Calculated results with some random noise added

cubic Sc2O3, Si–vacancy defect pair (Si_Sc–V_Sc) by approximate hybrid DFT (HSE06) (remark: the host may rearrange around Si_Sc–v_Sc(+1)) -> Eb for (Si_Sc–V_Sc) (q = +1) formed from Si_Sc (q = +1) + V_Sc (q = 0) (energy cost of separating the pair) 1.1 eV
monoclinic HfO2, La–Sn defect pair (La_Hf–Sn_Hf) by approximate hybrid DFT (HSE06) (remark: the host may rearrange around La_Hf–Sn_Hf(+1)) -> transition level ε(+1/+2) measured from the VBM 0.34 eV
monoclinic ZrO2 in P21/c, Ge on Zr's site next to Nb on Zr's site by approximate hybrid DFT (HSE06) -> transition level ε(-1/+1) measured from the VBM 3.96 eV
diamond cubic Si, Pt–vacancy defect pair (Pt_Si–V_Si) by approximate hybrid DFT (HSE06) (remark: the host may rearrange around v_Si(-2)) -> Eb for Fermi energy at the conduction band edge (energy cost of separating the pair) 4.06 eV
fcc Ir, diffusion of Ir-site Re via Ir vacancies by approximate DFT (r2SCAN) -> three-dimensional migration energy 3.46 eV
A-La2O3, Si–O defect pair (Si_La–O_i) by approximate hybrid DFT (HSE06) -> Eb for (Si_La–O_i) (q = -1) formed from Si_La (q = +1) + O_i (q = -2) (energy cost of separating the pair) 0.86 eV
beta-Si3N4, C–Ti defect pair (C_N–Ti_Si) by approximate hybrid DFT (HSE06) -> transition level ε(0/+1) measured from the VBM 1.43 eV
zinc-blende ZnTe, migration of the Ga interstitial, 1+ charge state by approximate hybrid DFT (HSE06) -> three-dimensional migration energy 1.1 eV
4H-SiC, As–C defect pair (As_Si–C_i) by approximate hybrid DFT (HSE06) -> acceptor ionization energy (-1/0) 2.01 eV
zinc-blende SiGe in F-43m, #216, B–H defect pair (B_Si–H_i), an ordered alloy by approximate hybrid DFT (HSE06) (remark: B_Si–H_i(0) can rearrange into a lower defect; B_Si(-1) can rearrange into a lower defect) -> Eb for Fermi energy at the valence band edge (energy cost of separating the pair) 0.86 eV
In2O3 in Ia-3, Fe migration by the interstitial mechanism, bixbyite, charge +3, unpaired electrons: 5 by approximate hybrid DFT (HSE06) -> three-dimensional migration energy 1.19 eV
β-Ga2O3 in C2/m, Ge on Ga's site next to In on Ga's site by approximate hybrid DFT (HSE06) -> Eb for neutral defects (energy cost of separating the pair) 0.4 eV